Machine-learning estimates, not calculations

surrogate r²SCAN+rVV10 gives antifluorite K₂Te (111) with a cubic RhSi (111) overlayer (remark: this method failed a lab check: work of separation) a work of separation of 0.8 J/m².